Properties predicted by machine learning for possibly hypothetical materials (not first-principles results)

ML-r2SCANh run on Al₃TaN₄ in P4̄m2, no. 115 finished: predicted energy band gap = 0.4 eV
ML-r²SCAN run on Zr₂Sc₃Nb₁₆Sn₉Ru₁₂ in P1, no. 1 finished: predicted energy band gap = 0.0 eV